Predictions of a model fitted to DFT for possibly hypothetical materials (not calculations):

B2TeSe2 (space group Pnma) was studied in ML-r2SCAN and r2SCAN+rVV10, where its refraction index equals 2.79.
rhombohedral Ba3SeO6 (space group R-3) was studied in ML-HSE06, where its refraction index equals 1.88.